CaHfO3–NaSbO3 heterointerface, (001) orientation, at the in-plane lattice constant of SrTiO3 by an ML model of a dielectric-dependent hybrid + SOC (remark: this method failed a lab check) → CBO (NaSbO3 relative to CaHfO3) -3.9 eV
Nb2Fe2BiSb (space group Pm) by ML-r²SCAN → compression modulus 161 GPa
NbN(100) (Fm-3m) deposited on BaHCl(001) (P4/nmm) by ML-r2SCAN+rVV10 (remark: this method failed a lab check) → work of interfacial separation 0.5 J m-2
Cd3Cs10H20Hg2 (space group Pnma, #62) by ML-HSE → high-frequency dielectric constant 3.1
AgPt2Zr2 (space group P4/mbm, #127), (211) facet by ML-r²SCAN → surface energy σ 1.6 J m-2
BaTiSi3O9(0001) (P-6c2) deposited on Ti3B4(001) (Immm), fit 2 by ML-r2SCAN+rVV10 (remark: this method failed a lab check) → work of interfacial separation 2.6 J m-2
GeSb2Te4(0001) (R-3m)/CuGaS2(103) (I-42d) by ML-r2SCAN+rVV10 with HSE06 band edges → VBO (GeSb2Te4 relative to CuGaS2) 0.6 eV
Os(0001) coating on antifluorite-structured Na2O(111) by ML-r2SCAN+rVV10 with HSE06 band edges → n-type Schottky barrier height 2.6 eV
GaN2Y (space group P3m1, #156), native nitrogen interstitial by ML-HSE (remark: further charges may be stable) → (+/0) CTL above the VBM 1.1 eV
Bi2Ru2Y7 (space group Imm2, #44) by ML-r²SCAN → shear modulus G 30 GPa
Sb2Te3 (space group P21/c, #14) by ML-r2SCAN+rVV10 → isotropic average of the lattice thermal conductivity tensor at room temperature without isotopic disorder (phonon Boltzmann equation, r2SCAN meta-GGA) 1.1 W m⁻¹ K⁻¹
Se31Si41Te28 glass by ML-r2SCAN+rVV10 (remark: a learned potential made the glass) → ρ 3.7 g/cm^3
K7Na15O31P7Ru (space group Pm, #6) by ML-r²SCAN → hole eff. mass 31 m0
Zr0.88Ba0.12OxNy glass (N/(N+O) = 0.81) by ML-r²SCAN (remark: a learned potential made the glass) → low-frequency dielectric constant 27
La3ScIn21Ga7Sb32 (space group F-43m), (100) surface, from the bulk band edges by ML-r2SCAN+rVV10 → ionization potential 4.4 eV
F2O6P2Pa (space group C2/c, #15) by ML-r2SCAN+rVV10 → compression modulus 42 GPa
film of TaRu on GaN(000-1) by ML-r²SCAN → energy per unit interface area 0.9 J m-2
PtS (space group P42/mmc), interstitial H by ML-r2SCAN with HSE06 band edges (remark: further charges may be stable) → (+/0) CTL above the VBM 1.6 eV
Si50Te24W26 glass by ML-r²SCAN (remark: a learned potential made the glass) → low-frequency dielectric constant 16
amorphous Ti84Al13Zr3 oxide by ML-r²SCAN (remark: a learned potential made the glass) → low-frequency dielectric constant 28
As2GeKRb (space group P21, #4) by ML-r2SCAN+rVV10 (remark: without LO-TO splitting) → highest-frequency Γ mode without LO–TO splitting 276 cm^-1
Al7O48SW12 (space group P1, #1) by ML-HSE → predicted electronic band gap 2.1 eV
Ge2HfNiRu4 (space group R-3m, #166) by ML-r²SCAN → shear modulus G 99 GPa
O2PdTi (space group P21/m, #11), (001) facet by ML-r²SCAN → WF 5.2 eV